Calculated results with some random noise added

approximate r2SCAN predicts that Cl on S moving with a neighbouring V_S in charge state +1 in MoS2 (bulk 2H) (remark: In r2SCAN, at the highest saddle, a mostly empty level lies below the host's valence edge, so the defect may not quite hold this charge there) has a hopping barrier for long-range diffusion (within the (0 0 1) plane) of 2.55 eV.
approximate HSE06 predicts that the nearest-neighbour configuration of one N atom in place of a host O atom and C substituting for O in β-Ga2O3 has an energy released by the reaction C_O(+3) + N_O(0) → C_O–N_O(+3) of 2.84 eV.
approximate HSE06 predicts that Ge on Al's site next to Y on Al's site in wurtzite AlN (space group P63mc) (remark: the host may rearrange around Ge_Al–Y_Al(-2); some electrons of Ge_Al–Y_Al(-2) may be the host's own; a lower state of Ge_Al–Y_Al(-2) may be missing) has a binding energy (positive if they attract) (Ge_Al(-1) + Y_Al(0) + e⁻ → Ge_Al–Y_Al(-2)) of 0.46 eV.
approximate HSE06 gives P on Si's site next to P on Si's site in beta-Si3N4 (remark: some electrons of P_Si–P_Si(-4) may be the host's own; P_Si–P_Si(-4) may not be converged; P_Si–P_Si(-6) may not be converged; some electrons of P_Si–P_Si(-6) may be the host's own) a transition level above valence band (-4/-6) of 5.17 eV.
approximate r2SCAN predicts that Ta migration by the interstitial mechanism in TiO2 (space group P42/mnm) (rutile, charge +5) (remark: r2SCAN's barrier changed by -0.34 eV from the smaller supercell to the larger, so it may not be converged in the cell's size; In r2SCAN another form that isn't compact lies up to 0.2 eV below the one that the barrier counts from) has a diffusion barrier (within the (0 0 1) plane) of 0.9 eV.
approximate HSE06 gives Mg on Hf's site next to N on O's site in monoclinic HfO2 (space group P21/c) a binding energy when E_F lies at mid-gap of -0.5 eV.
approximate HSE06 predicts that one W atom in place of a host Hf atom in the first coordination shell of La substituting for Zr in HfZrO4 (space group Pc) (an ordered alloy) has a binding energy when E_F lies at mid-gap of 0.7 eV.
approximate HSE06 predicts that the C_O-F_O pair in bixbyite In2O3 has a binding energy (positive if they attract) (C_O(+2) + F_O(+1) → C_O–F_O(+3)) of -0.26 eV.